Estimates for ideal, clean interfaces

crystal  theory  remark  ideal work of separation [J/m²]
columbite MgNb$_{2}$O$_{6}$(100)/orthorhombic FeP$_{2}$(010)  surrogate r2SCAN+rVV10  -  0.59
Pm-3m ThRh3(100) on P4mm BaTiO3(100)  surrogate r2SCAN+rVV10  this method failed a lab check: work of separation  2.93